Rough figures, taken from calculations and perturbed at random.

Applied to Cl_i at the Si0.5Ge0.5/Ge(001) heterointerface (0.78×10¹⁴ per cm²) (remark: the alloy is an ordered stand-in), approximate r2SCAN meta-GGA gives the interface segregation energy E_seg with respect to bulk Ge as about -0.20 eV.
As for Au-doped hcp-Co at 650 K, the GB segregation energy at the energetically preferred site with approximate r2SCAN meta-GGA comes out at -0.36 eV.
For the P–vacancy pair moving on the N sublattice in rock-salt zirconium mononitride (Fm-3m), approximate r2SCAN meta-GGA gives the barrier to long-range migration in three dimensions as about 3.7 eV.
For In in place of Al or Ga at the interface of Al0.5Ga0.5As on GaAs(001) (1.56×10¹⁴ per cm²), the energy difference ΔE (Ga site in the bulk-like region of Al0.5Ga0.5As minus main interfacial site) expected from approximate HSE06 hybrid DFT is about -0.08 eV.
In approximate r2SCAN meta-GGA, the grain-boundary segregation free energy ΔG_seg associated with Br in Ta at 650 K is about -1.35 eV.
Our approximate r2SCAN meta-GGA estimate of the barrier to long-range migration in three dimensions for the Se–vacancy pair moving on the P sublattice in zinc-blende gallium(III) phosphide (F-43m, -2 charge state) is 3.2 eV.
Modelling the Ti–vacancy pair moving on the Au sublattice in fcc gold (Fm-3m) with approximate r2SCAN meta-GGA, one finds that the barrier to long-range migration in three dimensions is 0.83 eV.
Estimated max. E_TS over solute jumps for the Ti–vacancy pair moving on the Ge sublattice in rutile germanium oxide (P42/mnm, -4 charge state) (approximate r2SCAN meta-GGA): about 3.05 eV.
[approximate HSE06 hybrid DFT] The E_b for neutral pair from neutral constituents (energy cost of separating the pair) for a Te–O defect pair (Te(As)–O(As)) in cubic aluminium arsenide (remark: the host may rearrange around O_As–Te_As(0)) is about 1.64 eV.
With exchange and correlation described by approximate r2SCAN+rVV10, the W_sep for trigonal TiS2(0001) deposited on trigonal GeO2(10-10) is 0.07 J/m².
Estimated valence-band edge of the bottom layer above that of the top layer for the 2D heterostructure BiITe/PtSe2 (remark: this method failed a lab check: barrier for holes) (approximate r2SCAN+rVV10 with HSE06 band edges): about 0.18 eV.
